Estimated by a model fitted to DFT

| Compound | Method | Remark | Result |
|---|---|---|---|
| Cu(111)/SrMoO₄(001) (scheelite structure) stack | ML-estimated r2SCAN+rVV10 | this method failed a lab check: a work of adhesion's change between two substrates | interfacial cleavage energy 0.6 J m-2 |
| CaMg₂N₂(0001) with a Ni₃Si(110) overlayer | ML-estimated r2SCAN+rVV10 | this method failed a lab check: work of separation | work of separation (WoS) 2.1 J m-2 |
| RbErO₂(101̄4) with a HfSi(001) overlayer | ML-estimated r2SCAN+rVV10 | this method failed a lab check: work of separation | work of separation (WoS) 1.4 J m-2 |
| Fm-3m Cu(111) on P4/mmm MnIr(112) | ML-estimated r2SCAN+rVV10 | - | work of separation (WoS) 3.4 J m-2 |